Q: What does ML-HSE06 + spin-orbit coupling give for the junction between Al0.5In0.5As and Ge, pseudomorphic on Ge(001) (remark: this method failed a lab check)?
A: The valence band lineup (In0.5Al0.5As measured from Ge) is -0.69 eV.

Task: estimate the ML-HSE06 + spin-orbit coupling result for In0.6875Al0.3125P/Ge on Si0.6875Ge0.3125(001) (remark: this method failed a lab check).
Answer: valence band lineup (In0.6875Al0.3125P measured from Ge) -1.07 eV

Task: estimate the ML-HSE06 + spin-orbit coupling result for In0.25Ga0.75As0.75Sb0.25/InP on InAs(001) (remark: this method failed a lab check).
Answer: valence band lineup (In0.25Ga0.75As0.75Sb0.25 measured from InP) 0.62 eV

Task: estimate the ML-HSE06 + spin-orbit coupling result for the junction between AlAs and AlAs, pseudomorphic on GaAs(001) (remark: this method failed a lab check).
Answer: valence band lineup (first layer measured from the second layer) 0.00 eV

Q: What does ML-HSE06 + spin-orbit coupling give for GaAs0.375P0.625/AlAs0.875P0.125 on Ge(110) (remark: this method failed a lab check)?
A: The valence band lineup (GaAs0.375P0.625 measured from AlAs0.875P0.125) is 0.43 eV.

Task: estimate the ML-HSE06 + spin-orbit coupling result for the junction between In0.0625Al0.5Ga0.4375N and In0.1875Al0.5Ga0.3125N, pseudomorphic on Al0.1875Ga0.8125N(0001) (remark: this method failed a lab check).
Answer: valence band lineup (In0.0625Al0.5Ga0.4375N measured from In0.1875Al0.5Ga0.3125N) -0.17 eV

Q: What does ML-HSE06 + spin-orbit coupling give for GaSb/In0.125Ga0.875As on InP(001) (remark: this method failed a lab check)?
A: The valence band lineup (GaSb measured from In0.125Ga0.875As) is 0.70 eV.

Q: What does ML-HSE06 + spin-orbit coupling give for the junction between Ga0.6875In0.3125As and Al0.875Ga0.125As0.375Sb0.625, pseudomorphic on GaAs(001) (remark: this method failed a lab check)?
A: The valence band lineup (In0.3125Ga0.6875As measured from Al0.875Ga0.125As0.375Sb0.625) is -0.31 eV.

Q: What does ML-HSE06 + spin-orbit coupling give for the junction between Ge0.1875Si0.8125 and Ge0.6875Si0.3125, pseudomorphic on Si0.5Ge0.5(110) (remark: this method failed a lab check)?
A: The valence band lineup (Si0.8125Ge0.1875 measured from Si0.3125Ge0.6875) is -0.39 eV.

Task: estimate the ML-HSE06 + spin-orbit coupling result for the junction between In0.3125Al0.3125Ga0.375As0.5Sb0.5 and In0.125Ga0.875As0.4375Sb0.5625, pseudomorphic on In0.875Al0.125As(001) (remark: this method failed a lab check).
Answer: valence band lineup (In0.3125Al0.3125Ga0.375As0.5Sb0.5 measured from In0.125Ga0.875As0.4375Sb0.5625) -0.21 eV

Q: What does ML-HSE06 + spin-orbit coupling give for the junction between AlSb0.9375P0.0625 and In0.1875Al0.6875Ga0.125As, pseudomorphic on InP(001) (remark: this method failed a lab check)?
A: The valence band lineup (AlP0.0625Sb0.9375 measured from In0.1875Al0.6875Ga0.125As) is 0.68 eV.

Q: What does ML-HSE06 + spin-orbit coupling give for the junction between Ga0.1875Al0.8125Sb and Al0.25In0.75As, pseudomorphic on InAs(001) (remark: this method failed a lab check)?
A: The valence band lineup (Al0.8125Ga0.1875Sb measured from In0.75Al0.25As) is 0.37 eV.

Task: estimate the ML-HSE06 + spin-orbit coupling result for the junction between AlP and Ga0.3125Al0.6875P, pseudomorphic on Al0.8125Ga0.1875P(110) (remark: this method failed a lab check).
Answer: valence band lineup (AlP measured from Al0.6875Ga0.3125P) -0.20 eV

Task: estimate the ML-HSE06 + spin-orbit coupling result for In0.375Al0.25Ga0.375As0.1875Sb0.8125/Al0.4375Ga0.5625Sb on InAs(001) (remark: this method failed a lab check).
Answer: valence band lineup (In0.375Al0.25Ga0.375As0.1875Sb0.8125 measured from Al0.4375Ga0.5625Sb) 0.07 eV

Q: What does ML-HSE06 + spin-orbit coupling give for the junction between GaAs and In0.5Al0.375Ga0.125As0.875Sb0.125, pseudomorphic on In0.5625Al0.4375As(001) (remark: this method failed a lab check)?
A: The valence band lineup (GaAs measured from In0.5Al0.375Ga0.125As0.875Sb0.125) is 0.21 eV.

Q: What does ML-HSE06 + spin-orbit coupling give for the junction between In0.3125Ga0.6875As0.75P0.25 and Al0.375Ga0.625As0.8125Sb0.1875, pseudomorphic on InAs(001) (remark: this method failed a lab check)?
A: The valence band lineup (In0.3125Ga0.6875As0.75P0.25 measured from Al0.375Ga0.625As0.8125Sb0.1875) is -0.03 eV.